Machine-learning estimates, not calculations

Q: What does ML-predicted r2SCAN+rVV10 give for the LiCl(001)/Y(0001) interface (remark: this method failed a lab check: a work of adhesion's change between two substrates)?
A: The work of separation W$_{sep}$ is 0.5 J/m².

Task: estimate the ML-predicted r2SCAN+rVV10 result for orthorhombic perovskite GdGaO$_{3}$(100) on top of rhombohedral SrCN$_{2}$(01$\bar{1}$2).
Answer: work of separation W$_{sep}$ 1.7 J/m²

Task: estimate the ML-predicted r2SCAN+rVV10 result for orthorhombic Fe$_{3}$Al$_{2}$Si$_{4}$(001) on top of hexagonal YSi$_{2}$(11$\bar{2}$0).
Answer: work of separation W$_{sep}$ 2.6 J/m²

Task: estimate the ML-predicted r2SCAN+rVV10 result for orthorhombic ZrGe$_{2}$(010) on top of α-Al(100).
Answer: work of separation W$_{sep}$ 2.5 J/m²

Q: What does ML-predicted r2SCAN+rVV10 give for F-43m BeTe(100) on F-43m HfPdSn(100)?
A: The work of separation W$_{sep}$ is 1.5 J/m².

Q: What does ML-predicted r2SCAN+rVV10 give for Pm-3m LaMg(110) on Im-3m Nb(111)?
A: The work of separation W$_{sep}$ is 2.6 J/m².

Task: estimate the ML-predicted r2SCAN+rVV10 result for rock-salt ThGe(100) on top of cubic KBr(100) (remark: this method failed a lab check: work of separation).
Answer: work of separation W$_{sep}$ 0.3 J/m²

Task: estimate the ML-predicted r2SCAN+rVV10 result for cubic CoSi(100) on top of cubic RuSe$_{2}$(100) (remark: this method failed a lab check: work of separation).
Answer: work of separation W$_{sep}$ 2.3 J/m²

Task: estimate the ML-predicted r2SCAN+rVV10 result for cubic NaBr(110) on top of orthorhombic LaInO$_{3}$(100).
Answer: work of separation W$_{sep}$ 0.9 J/m²

Task: estimate the ML-predicted r2SCAN+rVV10 result for monoclinic Ba$_{2}$TiO$_{4}$(001) on top of tetragonal Bi$_{2}$OS$_{2}$(001).
Answer: work of separation W$_{sep}$ 0.6 J/m²

Task: estimate the ML-predicted r2SCAN+rVV10 result for Pm-3n Mo3Ga(110) on I4/mcm Pt3Ge(112).
Answer: work of separation W$_{sep}$ 4.8 J/m²

Q: What does ML-predicted r2SCAN+rVV10 give for Fm-3m Al(111) on Pnma Ir2Si(010)?
A: The work of separation W$_{sep}$ is 4.1 J/m².